Estimates, from a fitted model

# ML-estimated Debye temperature θ_D [K]; ML-estimated melting point T_m [K]; ML-estimated bulk modulus [GPa]
CCo2Au2 247 1222 177
Er3Fe5O12 503 1893 164
RbFe2P2 331 1434 49.2
Sc0.67Ta0.33 266 1827 80
Ce4Rh4Bi 178 1357 83
Ta0.2Ti2.8AlC2 708 2448 165
LiCo 352 929 62
SnRu4Se12 264 1272 76
Cr3MgC (Pm-3m) 503 1643 155
TbAgSn 268 1619 72
Mg0.2Ni0.8F2 492 1453 105
DyTi5BrO11 490 1859 128
Pt7W2.7Mn0.3 301 2054 297
Ti2CoAsO6 486 1468 119
K6Ge2Se7 (P21/c) 176 957 17.6
Si0.06Sn0.94 203 506 49.8
Mg2Ni9Y (P63/mmc) 395 1506 137
Rh0.7Sn0.3 290 1661 195
TbRhSb3 244 1450 96
SiP2Rh5 (I4/mcm) 336 1717 216
Nb20.4Ru5.7Ge3.82Si0.08 410 2200 223
Nb0.97Ti0.03 271 2543 172
KNaPrTaO5 356 1758 81
BaAlGa 243 1144 39.4